Estimates for ideal, clean interfaces

- Cu2CdSiTe4 (103) on top of AlNbO4 (001): estimated r²SCAN+rVV10 interface separation energy 0.34 J/m^2